Calculated results with some random noise added

Task: estimate the approximate DFT-HSE06 result for the Sc–In complex (Sc_Hf–In_Hf) in baddeleyite-type hafnium dioxide.
Answer: binding energy (positive if they attract) (In_Hf(0) + Sc_Hf(-1) → In_Hf–Sc_Hf(-1)) 0.02 eV